Surrogate-model predictions

theta-Al₂O₃ [C2/m], Sc-for-Al substitution neighboring a Hf-for-Al substitution; ML-estimated DFT-HSE06 (remark: shallow levels aren't counted); transition level above valence band (0/-1): 5.55 eV